Compound & Theory & Remark & Electron barrier [eV] \\
\hline
ML PdS2/Mg(10-10) interface & ML-r2SCAN+rVV10 with HSE06 band edges & this method failed a lab check & 0.62 \\
ML PdSe2/ZrC(100) interface & ML-r2SCAN+rVV10 with HSE06 band edges & this method failed a lab check & 0.86 \\
monolayer Sb2Te3 on Pb(111) & ML-r2SCAN+rVV10 with HSE06 band edges & this method failed a lab check & -0.25 \\
monolayer α-In2Se3 (tetrahedral In down) on Ga(010) & ML-r2SCAN+rVV10 with HSE06 band edges & this method failed a lab check & 0.32 \\
ML BiOBr/Ir(100) interface & ML-r2SCAN+rVV10 with HSE06 band edges & this method failed a lab check & -0.27 \\
ML SnSe2/Ag(110) interface & ML-r2SCAN+rVV10 with HSE06 band edges & this method failed a lab check & 0.02 \\
ML α-In2Se3 (tetrahedral In down)/As(01-12) interface & ML-r2SCAN+rVV10 with HSE06 band edges & this method failed a lab check & 0.53 \\
monolayer ZrNCl on 1T-TaSe2 & ML-r2SCAN+rVV10 with HSE06 band edges & this method failed a lab check & 0.43 \\
ML Bi2Se3/Rh(111) interface & ML-r2SCAN+rVV10 with HSE06 band edges & this method failed a lab check & -0.66 \\
monolayer PdS2 on Ni(100) & ML-r2SCAN+rVV10 with HSE06 band edges & this method failed a lab check & 0.80 \\
ML ZrS3/Rh(111) interface & ML-r2SCAN+rVV10 with HSE06 band edges & this method failed a lab check & 0.34 \\
ML GaTe/Pb(100) interface & ML-r2SCAN+rVV10 with HSE06 band edges & this method failed a lab check & 0.49 \\
monolayer BiOCl on Cd(0001) & ML-r2SCAN+rVV10 with HSE06 band edges & this method failed a lab check & -0.36 \\
ML BiOCl/Mg(0001) interface & ML-r2SCAN+rVV10 with HSE06 band edges & this method failed a lab check & -0.46 \\
ML ZrNCl/Ru(10-10) interface & ML-r2SCAN+rVV10 with HSE06 band edges & this method failed a lab check & 0.09 \\
ML Sb2Te3/Os(10-10) interface & ML-r2SCAN+rVV10 with HSE06 band edges & this method failed a lab check & -0.06 \\
ML SnSe2/Nb2CS2 interface & ML-r2SCAN+rVV10 with HSE06 band edges & this method failed a lab check & 0.64 \\
monolayer WSi2N4 on NbC(100) & ML-r2SCAN+rVV10 with HSE06 band edges & this method failed a lab check & 0.48 \\
ML HfS2/Ti2CCl2 interface & ML-r2SCAN+rVV10 with HSE06 band edges & this method failed a lab check & 0.25 \\
ML HfSe2/Cu(110) interface & ML-r2SCAN+rVV10 with HSE06 band edges & this method failed a lab check & 0.18 \\
monolayer MoTe2 on Sb(0001) & ML-r2SCAN+rVV10 with HSE06 band edges & this method failed a lab check & 0.35 \\
ML PtTe2/Os(0001) interface & ML-r2SCAN+rVV10 with HSE06 band edges & this method failed a lab check & 1.02 \\
ML WSSe (S side down)/Pd(100) interface & ML-r2SCAN+rVV10 with HSE06 band edges & this method failed a lab check & 0.91 \\
ML PbI2/Ag(100) interface & ML-r2SCAN+rVV10 with HSE06 band edges & this method failed a lab check & -0.25 \\